Machine-learning estimates, not calculations

formula & theory & remark & work of separation [J/m²] \\
\hline
B-terminated W₂B(001)–Al(111) interface & ML-predicted r2SCAN+rVV10 & this method has passed no lab check, and failed one on pairs that react & 2.97 \\
film of cubic RbI(100) on trigonal SnS₂(0001) & ML-predicted r2SCAN+rVV10 & - & 0.19 \\
P-3m1 Ni2In3(01-11) on Ima2 Ba2In2O5(100) & ML-predicted r2SCAN+rVV10 & this method failed a lab check: work of separation & 2.33 \\
film of α-V₂C(010) on hexagonal Mg(0001) & ML-predicted r2SCAN+rVV10 & - & 2.6 \\
W(110) on Re-ended ReB2(0001) (rhenium diboride structure) & ML-predicted r2SCAN+rVV10 & this method has passed no lab check, and failed one on pairs that react & 6.91 \\
film of hexagonal Tc(0001) on orthorhombic BaCu₂Se₂(001) & ML-predicted r2SCAN+rVV10 & this method failed a lab check: work of separation & 2.68 \\
film of bcc Mo(100) on orthorhombic LiC(011) & ML-predicted r2SCAN+rVV10 & this method failed a lab check: work of separation & 2.36 \\
YSi(010)–Nb(110) interface & ML-predicted r2SCAN+rVV10 & this method has passed no lab check, and failed one on pairs that react & 2.35 \\
film of tetragonal MgSiAs₂(100) on orthorhombic AlGaN₂(010) [wurtzite (10-10)] & ML-predicted r2SCAN+rVV10 & - & 1.58 \\
film of orthorhombic YF₃(010) on cubic YNiBi(110) & ML-predicted r2SCAN+rVV10 & - & 0.73 \\
film of hexagonal Pd₂Si(10-10) on hexagonal InGaO₃(10-12) & ML-predicted r2SCAN+rVV10 & this method failed a lab check: work of separation & 2.46 \\
P6/mmm La10Si8O3(10-10) on P4/ncc Sr3SiO5(110) & ML-predicted r2SCAN+rVV10 & this method failed a lab check: work of separation & 1.23 \\